InGaP (87.5% In)/In0.1875Al0.8125As0.6875Sb0.3125 (substrate: InAs(001))
functional: ML-HSE06 + spin-orbit coupling
remark: this method failed a lab check
CBO (second layer relative to the first layer): 0.65 eV

K4ZrNiF10 (I4/mmm)
functional: ML-HSE06
predicted energy gap: 6.53 eV

amorphous Ni80B20
functional: ML-r2SCAN
remark: a learned potential made the glass
per-atom formation energy: -0.05 eV/atom

orthorhombic Bi2In3Ag(010) surface (Cmcm)
functional: ML-r2SCAN
WF: 4.03 eV

hexagonal Sn4Pd6K (P-6m2), neutral Sn-site vacancy, Sn-rich
functional: ML-r2SCAN
defect formation enthalpy ΔHf: 1.78 eV

tetragonal SnZn2Ti(110) surface (P4/mmm)
functional: ML-r2SCAN
surface energy γ: 1.12 J m⁻²

tetragonal Pt5MgAs (P4/mmm)
functional: ML-r2SCAN
modulus of elasticity in shear: 79 GPa

Al0.125Ga0.875As0.75Sb0.25/SiGe (50% Ge) (substrate: Ge(110))
functional: ML-HSE06 + spin-orbit coupling
remark: this method failed a lab check
CBO (second layer relative to the first layer): -0.24 eV

In(101) on a caesium chloride-structured RuSi(110) substrate
functional: ML-r2SCAN+rVV10
remark: this method failed a lab check
W_sep: 1.79 J m⁻²

triclinic Na7Cd7Sb7AuS22 (P1)
functional: ML-r2SCAN and r2SCAN+rVV10
electronic dielectric constant: 6.22

ZrNCl monolayer/ZrC(100)
functional: ML-r2SCAN+rVV10
Wad (unrelaxed): 0.52 J m⁻²

BaCaSn (Pnma), interstitial Ca
functional: ML-DD-RSH-CAM
remark: further charges may be stable
E(+1/0) - E_VBM: 0.51 eV

Pd2Si on 4H-SiC(0001)
functional: ML-r2SCAN with HSE06 band edges
remark: this method failed a lab check
Schottky barrier Φn: 1.64 eV

rhombohedral WZr3Ca3N8(0001) surface (R-3m), from the bulk band edges
functional: ML-r2SCAN
ionisation energy: 1.75 eV

monoclinic AlZrGeF6 (P21/m)
functional: ML-r2SCAN+U+rVV10
predicted energy gap: 0.99 eV

Al11O15N (P1), Al vacancy
functional: ML-r2SCAN with HSE06 band edges
remark: further charges may be stable
E(+1/0) - E_VBM: 0.40 eV

tetragonal MgCu2GeSe4 (I-42m), substitutional Pd impurity at the Mg site
functional: ML-r2SCAN with HSE06 band edges
remark: further charges may be stable
E(0/−1) - E_VBM: 0.72 eV

tetragonal ZnHg3Te4(101) surface (I-42m)
functional: ML-r2SCAN+rVV10
surface energy γ: 0.32 J m⁻²

cubic Mg7Mn (Im-3m)
functional: ML-r2SCAN
predicted energy gap: 0.00 eV

orthorhombic GaAlP2S8 (P222)
functional: ML-r2SCAN+rVV10
remark: without LO-TO splitting
highest phonon wavenumber at q = 0 (without LO–TO splitting): 603 cm-1

orthorhombic PdCoB2 (Cmcm)
functional: ML-r2SCAN
predicted energy gap: 0.00 eV

monoclinic AgSbO2 (C2)
functional: ML-HSE06
predicted energy gap: 2.56 eV

Sr2NbBiTe (P4/mmm)
functional: ML-r2SCAN
remark: without LO-TO splitting
highest phonon wavenumber at q = 0 (without LO–TO splitting): 217 cm-1

trigonal CoMgCu4 (P3m1)
functional: ML-r2SCAN
modulus of elasticity in shear: 50 GPa

rhombohedral VNb3OF10 (R3)
functional: ML-r2SCAN+rVV10
formation energy: -3.12 eV/atom

MoB/Si(100)
functional: ML-r2SCAN with HSE06 band edges
remark: this method failed a lab check
Schottky barrier Φn: 0.57 eV

CaHfO3/NaTaO3 (substrate: NaNbO3(001))
functional: an ML model of a dielectric-dependent hybrid + spin-orbit coupling
remark: this method failed a lab check
VBO (first layer relative to the second layer): 0.07 eV

amorphous Hf0.58Ga0.42OxNy (N/(N+O) = 0.2)
functional: ML-r2SCAN+rVV10
remark: a learned potential made the glass
Young's modulus (Y): 140 GPa

monoclinic Sc2Pd3O9 (C2/m)
functional: ML-r2SCAN
modulus of elasticity in shear: 66 GPa

Mg2SiO4 (Imma), Cl on O's site, in the growth that favours it most
functional: ML-r2SCAN with HSE06 band edges
remark: further charges may be stable
ΔHf (EF = E_VBM + Eg/2): 2.64 eV

TiSnF6 (R-3)
functional: ML-r2SCAN+U
modulus of elasticity in shear: 9.9 GPa

trigonal CoFeAl2O4 (P-3m1)
functional: ML-r2SCAN, quasi-harmonic to first order
mean linear thermal expansion coefficient at 300 K from r2SCAN: 6.5 ppm/°C